Estimates, from a fitted model

For each compound: ML-estimated mean atomic volume [Å³/atom]; ML-estimated Debye θ [kelvin]; ML-estimated shear modulus G [GPa]; ML-estimated melting point [K]
Cr2H8P2O7 (C2/c): 10.01 420 21.7 797
(NH4)2NaCoF6: 8.80 410 16.8 542
orthorhombic CsMnH4Br3O2 (No. 54): 19.64 170 7.7 577
RbV5MnH16O22: 10.62 370 17.5 685
Cs2PtCl4I2: 33.0 120 7.0 718
Sb5TaO10: 15.56 280 32.7 1154
Ge2Tl2S7: 25.5 180 11.7 761
Sr3PbW2Se9: 27.1 170 16.7 1301